Estimated by a model fitted to DFT

ML-HSE06 predicts that substitutional Sc on the Hf site immediately neighbouring the As-on-O substitution in monoclinic HfO2 has a binding energy (positive if they attract) (As_O(+7) + Sc_Hf(-1) → As_O–Sc_Hf(+6)) of 2.25 eV.

surrogate HSE06 predicts that the Al_C-P_Si complex in 4H-SiC has a binding energy (positive if they attract) (between neutral defects) of 3.18 eV.

estimated HSE06 predicts that Zr on Ga's site next to interstitial Ga in wurtzite GaN (P63mc) has a fixed-charge binding energy for Zr_Ga(+1) + Ga_i(+3) → Zr_Ga–Ga_i(+4) of -0.98 eV.

ML-predicted HSE06 predicts that a complex of In replacing a Zn atom and Sc substituting for Zn in wurtzite ZnO has a binding energy (positive if they attract) (between neutral defects) of -0.45 eV.

ML-estimated HSE06 predicts that the As_Ga-W_Ga pair in β-Ga2O3 has a binding energy of the neutral pair of 0.1 eV.

estimated HSE06 predicts that an interstitial Cl atom paired with an interstitial vanadium atom in diamond cubic elemental silicon has an association energy for Cl_i^{0} + vanadium_i^{0} -> (Cl_i–vanadium_i)^{0} (positive means attraction) of 1.41 eV.